Machine-learning estimates, not calculations

* ordered Hf0.5Zr0.5O2 (Pc), Ga-on-Hf substitution complexed with a P-on-Zr substitution, atomically ordered alloy: ML-HSE (remark: shallow levels aren't counted) ε(2+/+) − E_v 0.49 eV
* InGaZnO4 (P2/m), Be on Zn's site next to W on In's site, an ordered alloy: ML-estimated HSE pair binding energy (positive = bound) for (Be_Zn–W_In)^{3+} formed from Be_Zn^{0} + W_In^{3+} 0.16 eV
* alpha-Al2O3 (R-3c), Fe-on-Al substitution complexed with Cl at an interstitial site: surrogate HSE (remark: shallow levels aren't counted) ε(2-/3-) − E_v 7.89 eV
* beta-Si3N4 (P63/m), Be-on-Si substitution complexed with a S-on-N substitution: ML-estimated HSE pair binding energy (positive = bound) for (Be_Si–S_N)^{-} formed from Be_Si^{2-} + S_N^{+} 2.53 eV